These calculated values have been blurred a little, so none is exact.

The short answer is that the approximate HSE06 hybrid DFT band offset shift (GaP − Si) for Mg substituting for Si at the interface between GaP and the Si(001) substrate (1.69×10¹⁴ per cm²) is 0.5 eV.
Next is O on C's site next to Ti on Si's site in 4H-SiC (P63mc), where approximate r2SCAN meta-GGA puts the energy of the lowest-lying structure found with net charge +2 and pair distance 3.61 Å, referenced to the closest pair at 0.85 eV.
Going by approximate HSE06 hybrid DFT, the migration energy barrier along the [0 0 1] direction for gold hopping between interstitial positions in hafnium silicate (I4<sub>1</sub>/amd, No. 141, zircon-type, 1+ charge state) should be about 0.01 eV.
Next is the La<sub>Zr</sub>–N<sub>O</sub> pair in zircon (ZrSiO<sub>4</sub>), where approximate HSE06 hybrid DFT puts the metastable trap depth E<sub>c</sub> − E<sub>t</sub> (+1/+2) at 5.3 eV.
Approximate r2SCAN meta-GGA puts the activation energy for diffusion for migration of the Sn<sub>Au</sub>–V<sub>Au</sub> pair in gold (Fm-3m, No. 225, fcc) at about 0.92 eV.
Our approximate r2SCAN meta-GGA estimate of the migration barrier in the (0 0 1) plane for lithium hopping between interstitial positions in beryllium oxide (P6<sub>3</sub>mc, No. 186, wurtzite, 1+ charge state) is 1.69 eV.
With exchange and correlation described by approximate HSE06 hybrid DFT, the interface segregation energy with respect to a bulk-like site in AlAs for substitutional Cd on the Al or Ga site at the AlAs/GaAs(001) heterointerface (1.56×10¹⁴ per cm²) is 0.0 eV.
Density functional theory with approximate HSE06 hybrid DFT puts the trap depth E<sub>c</sub> − E<sub>t</sub> (−4/−2) for the Ca<sub>Hf</sub>–Sr<sub>Hf</sub> pair in baddeleyite-type hafnium oxide (remark: the host may rearrange around Ca_Hf–Sr_Hf(-2)) at 2.8 eV.
This section concerns the Sr<sub>Hf</sub> defect in hafnium oxide (Pca2<sub>1</sub>, No. 29), whose metastable trap depth E<sub>c</sub> − E<sub>t</sub> (−2/−1) in approximate HSE06 hybrid DFT is about 4.68 eV.
At the approximate HSE06 hybrid DFT level, the three-dimensional migration energy for helium hopping between interstitial positions in zinc telluride (F-43m, No. 216, zinc-blende, neutral charge state) is about 0.39 eV.
The unrelaxed W<sub>sep</sub> that approximate r2SCAN+rVV10 assigns to monolayer h-BN on V(110) is 1.07 J m-2.
Estimated binding energy E<sub>b</sub> for n-type limit, E<sub>F</sub> = E<sub>c</sub> (isolated defects minus complex) for the F<sub>O</sub>–Zr<sub>Ga</sub> pair in beta-gallium oxide (C2/m, No. 12) (approximate HSE06 hybrid DFT): about -0.57 eV.
